| Crystal | Space group | Theory | Result |
|---|---|---|---|
| Sr3Ga2Ge4O14 | C2 | ML-r²SCAN | band gap Eg neglecting spin-orbit coupling (r2SCAN) 3.78 eV |
| BaMgGaGeN | P21/m | ML-r²SCAN with spin–orbit coupling | valence-band spin-splitting constant 0.0000 eV Å |